Values estimated by a neural network for known or invented materials.

## amorphous Si0.79Ta0.17Sr0.04O2.045
ML-r2SCAN results
remark: a learned potential made the glass
ΔEf: -2.94 eV per atom

## tetragonal ordered Mg0.5Zn0.5Cu6Pt (P4/mmm, tetragonal)
ML-r2SCAN results
E_form: -0.13 eV per atom

## Cu2As4S3Cl2 homobilayer
ML-r2SCAN+rVV10 results
remark: this method failed a lab check
work of adhesion: 0.351 J m⁻²

## cubic Rh5NiTe8 (F-43m, cubic)
ML-r2SCAN results
ωp: 2.51 eV

## tetragonal In2CdGeN4 (I-42m, tetragonal)
ML-r2SCAN results
modulus of elasticity in shear: 65 GPa

## TlAlF4(001) [P4/mmm] on a FeP2(010) [Pnnm] substrate
ML-r2SCAN+rVV10 with HSE06 band edges results
VBM of the film relative to the substrate: -0.77 eV

## amorphous Mg41Si13Zr46 (2.698 g/cc)
ML-r2SCAN+rVV10 results
remark: a learned potential made the glass
elastic modulus (E): 94 GPa

## (010)-oriented olivine-type Ca2SiSe4 surface
ML-r2SCAN results
surface formation energy: 0.59 J m⁻²